Surrogate-model predictions

With ML-estimated HSE, we obtain for a nearest-neighbor Zr$_{Ga}$–F$_{N}$ pair in hexagonal gallium nitride a binding energy (positive if they attract) (F_N(0) + Zr_Ga(+1) → F_N–Zr_Ga(+1)) of 0.56 eV. Calculations on a defect pair of interstitial vanadium and a tellurium-on-oxygen substitution in monoclinic hafnia with ML-predicted HSE yield a binding energy (positive if they attract) (Te_O(0) + vanadium_i(0) → Te_O–vanadium_i(0)) of 0.66 eV. With surrogate HSE, we obtain for a nearest-neighbor Sb$_{Si}$–P$_{C}$ pair in zinc-blende silicon carbide a binding energy (positive if they attract) (P_C(+1) + Sb_Si(+1) + e⁻ → P_C–Sb_Si(+1)) of -0.54 eV.